Surrogate-model predictions

- Pm-3m CoGa(110) on P-6m2 WC(10-10): ML-estimated r2SCAN+rVV10 separation work 3.7 J m⁻²
- Pm-3m YAg(110) on Pnma MoO3(100): ML-estimated r2SCAN+rVV10 (remark: this method failed a lab check: work of separation) separation work 3.4 J m⁻²
- titanium aluminide (101)/rock salt-type potassium chloride (110) interface: ML-estimated r2SCAN+rVV10 (remark: this method failed a lab check: a work of adhesion's change between two substrates) ideal work of separation (W_sep) 0.6 J m⁻²
- bcc tungsten(110) on rhombohedral PtTe(0001): ML-estimated r2SCAN+rVV10 separation work 2.1 J m⁻²
- bcc niobium(100) on antiperovskite Sr3BiN(100): ML-estimated r2SCAN+rVV10 (remark: this method failed a lab check: work of separation) separation work 1.6 J m⁻²
- hexagonal Ru2B3(10-12) on cubic silver bromide (100): ML-estimated r2SCAN+rVV10 (remark: this method failed a lab check: work of separation) separation work 1.5 J m⁻²
- CuAu(101)/rutile-type iridium oxide (101) interface: ML-estimated r2SCAN+rVV10 (remark: this method has passed no lab check, and failed one on pairs that react) ideal work of separation (W_sep) 1.8 J m⁻²
- cubic SrPd2(110) on tetragonal copper gallium diselenide (110): ML-estimated r2SCAN+rVV10 (remark: this method failed a lab check: work of separation) separation work 1.7 J m⁻²
- cubic V3Ge(110) on half-Heusler yttrium platinum antimonide (110): ML-estimated r2SCAN+rVV10 (remark: this method failed a lab check: work of separation) separation work 3.2 J m⁻²
- Fm-3m ThN(111) on Cmcm InI(001): ML-estimated r2SCAN+rVV10 (remark: this method failed a lab check: work of separation) separation work 1.4 J m⁻²
- tetragonal molybdenum disilicide (001) on cubic lanthanum phosphide (100): ML-estimated r2SCAN+rVV10 (remark: this method failed a lab check: work of separation) separation work 1.5 J m⁻²
- Fd-3m LuRh2(111) on Im-3m Mo(110): ML-estimated r2SCAN+rVV10 separation work 5 J m⁻²
- Fm-3m ScS(100) on Fd-3m HfMo2(110): ML-estimated r2SCAN+rVV10 separation work 2.3 J m⁻²
- cubic gallium nitride (110) on tetragonal praseodymium oxyiodide (001): ML-estimated r2SCAN+rVV10 separation work 0.3 J m⁻²
- orthorhombic BaPd(010) on tetragonal tantalum dioxide (110): ML-estimated r2SCAN+rVV10 separation work 1.3 J m⁻²
- tetragonal Y2BiO2(001) on trigonal Co2AlSi2(0001): ML-estimated r2SCAN+rVV10 separation work 2.5 J m⁻²
- copper(111)/C-terminated antiperovskite-type Ti3AlC(111) interface: ML-estimated r2SCAN+rVV10 (remark: this method has passed no lab check, and failed one on pairs that react) ideal work of separation (W_sep) 3.4 J m⁻²
- zirconium(0001)/Sc-terminated aluminium diboride-type scandium diboride (0001) interface: ML-estimated r2SCAN+rVV10 (remark: this method has passed no lab check, and failed one on pairs that react) ideal work of separation (W_sep) 3.1 J m⁻²
- bcc potassium(111) on orthorhombic copper germanium telluride (101): ML-estimated r2SCAN+rVV10 separation work 1 J m⁻²
- orthorhombic iron monoboride (001) on tetragonal Mo3B2(100): ML-estimated r2SCAN+rVV10 separation work 3.8 J m⁻²
- zinc-blende beryllium telluride (110) on monoclinic HgCdO2(11-1): ML-estimated r2SCAN+rVV10 separation work 0.9 J m⁻²
- cubic Cu3Au(110) on tetragonal molybdenum disilicide (101): ML-estimated r2SCAN+rVV10 separation work 3.1 J m⁻²
- orthorhombic Hf3AlN(001) on cubic HfRu(100): ML-estimated r2SCAN+rVV10 separation work 4.9 J m⁻²
- monoclinic Nb2Se(100) on kagome CoSn(0001): ML-estimated r2SCAN+rVV10 separation work 2.7 J m⁻²
- Pmn21 AgCd2GaS4(110) on P-1 HfZrO4(101) [baddeleyite (-101)]: ML-estimated r2SCAN+rVV10 separation work 0.7 J m⁻²
- cubic titanium nitride (100) on chalcopyrite magnesium germanium phosphide (101): ML-estimated r2SCAN+rVV10 (remark: this method failed a lab check: work of separation) separation work 0.9 J m⁻²
- hexagonal Ru2B3(10-12) on cubic calcium(111): ML-estimated r2SCAN+rVV10 separation work 2.9 J m⁻²
- cubic Co2MnSi(111) on hexagonal ruthenium(0001): ML-estimated r2SCAN+rVV10 separation work 4.6 J m⁻²
- orthorhombic Ru2Si(001) on hexagonal titanium(10-10): ML-estimated r2SCAN+rVV10 separation work 5.5 J m⁻²
- body-centered tetragonal indium(110) on tetragonal yttrium disilicide (103): ML-estimated r2SCAN+rVV10 separation work 1.1 J m⁻²
- fcc cobalt(100) on antifluorite dirhodium phosphide (100): ML-estimated r2SCAN+rVV10 separation work 4.4 J m⁻²
- fcc lead(111) on fcc platinum(110): ML-estimated r2SCAN+rVV10 separation work 3.3 J m⁻²